Surrogate-model predictions (not calculations).

* VB2 on AlGaN2(000-1): ML-r2SCAN with HSE06 band edges (remark: this method failed a lab check) Schottky barrier Φn 1.65 eV
* AlCa2NbS6 (R3): ML-G0W0 with spin-orbit coupling estimated VBM–CBM gap 1.95 eV